# ML estimates for possibly hypothetical materials (not first-principles results)

According to ML-RPBE, the (112) surface plane of tetragonal Mg5InAs [P4/mmm, no. 123] has an OH adsorption energy using the revised PBE functional of Hammer, Hansen and Nørskov of -1.7 eV.

At the ML-r2SCAN with HSE06 band edges level, a hydrogen interstitial defect (H_i) in monoclinic V2O3(SeO4)2 [C2/c, no. 15] (remark: further charges may be stable) shows a (+/0) defect level above the top of the valence band of 2.4 eV.

According to ML-r2SCAN, the largely disordered BaPt/a-HfO2 interface, interfacial oxygen 2 nm⁻² (remark: a learned potential made the glass) has an unrelaxed W_sep of 2.6 J m⁻².

At the ML-r2SCAN+rVV10 level, amorphous 49SiO2-46.9SrO-4.2B2O3 (mol%) (remark: a learned potential made the glass) shows a ρ of 3.5 g/cm^3.

At the ML-r2SCAN+rVV10 level, rhombohedral LaBN2 [R-3c, no. 167] shows an average electron effective mass of 1.0 m_0.

According to ML-r2SCAN, SnPtAl [P213] has a bulk modulus B of 124 GPa.

At the ML-r2SCAN level, the (111) surface plane of tetragonal KLaZn2Sb2O [P4/nmm, no. 129] shows a WF of 3.2 eV.

At the ML-HSE06 level, amorphous Y46Si34Mg20 oxide (remark: a learned potential made the glass) shows an estimated Eg (with band tails) of 5.4 eV.